# Approximate values from a learned model for known or invented materials (not calculations)

ML-r²SCAN+rVV10 gives Bi(0001) on ZrSiO4(100) (zircon structure) a spacing of 2.5 Å.
ML-r²SCAN+rVV10 gives the Ni(001)/HfSi(111) interface a spacing of 1.2 Å.
ML-r²SCAN+rVV10 gives the Fe(110)/MoB2(10−14) interface a spacing of 1.7 Å.
ML-r²SCAN+rVV10 predicts that the Co(0001)/IrSi(010) interface has a spacing of 1.9 Å.
ML-r²SCAN+rVV10 predicts that Fe(110) on Ti5Si3(10−10) (Mn5Si3 structure) has a spacing of 1.8 Å.
ML-r²SCAN+rVV10 predicts that the Sn(100)/corundum-structured In2O3(01−12) interface has a spacing of 2.2 Å.
ML-r²SCAN+rVV10 gives Co(0001) on NiSi(011) (MnP structure) a spacing of 1.7 Å.
ML-r²SCAN+rVV10 gives the Co(0001)/CaWO4(001) interface a spacing of 1.8 Å.
ML-r²SCAN+rVV10 gives the RuAl(110)/KCl(001) interface a spacing of 2.8 Å.
ML-r²SCAN+rVV10 gives the V(110)/SnO2(101) interface a spacing of 1.1 Å.
ML-r²SCAN+rVV10 predicts that the K(110)/C54-structured TiSi2(010) interface has a spacing of 2.3 Å.
ML-r²SCAN+rVV10 predicts that RuAl(110) on In2O3(110) (bixbyite structure) has a spacing of 1.5 Å.
ML-r²SCAN+rVV10 gives the TiAl(101)/IrO2(110) interface a spacing of 0.9 Å.
ML-r²SCAN+rVV10 gives Rh(111) on Al-ended Nb2AlC(0001) (211 MAX structure) a spacing of 2.0 Å.
ML-r²SCAN+rVV10 gives Co(0001) on TaC(001) (rock salt structure) a spacing of 2.0 Å.
ML-r²SCAN+rVV10 predicts that Li(110) on CaF2(111) (fluorite structure) has a spacing of 2.1 Å.
ML-r²SCAN+rVV10 predicts that the CuAu(101)/YVO4(100) interface has a spacing of 2.1 Å.
ML-r²SCAN+rVV10 predicts that Ru(0001) on Al-ended Ti2AlC(0001) (211 MAX structure) has a spacing of 2.0 Å.
ML-r²SCAN+rVV10 gives RuAl(110) on Nb2O5(111) (B-type pentoxide structure) a spacing of 1.5 Å.
ML-r²SCAN+rVV10 predicts that Sc(0001) on Mo2N(001) (anti-anatase structure) has a spacing of 2.0 Å.
ML-r²SCAN+rVV10 gives the Al(001)/MgF2(100) interface a spacing of 2.7 Å.
ML-r²SCAN+rVV10 predicts that the Ba(110)/SnO2(100) interface has a spacing of 1.3 Å.
ML-r²SCAN+rVV10 predicts that the CuZn(110)/NbB(010) interface has a spacing of 2.2 Å.
ML-r²SCAN+rVV10 gives the Cr(110)/AlN(11−20) interface a spacing of 1.9 Å.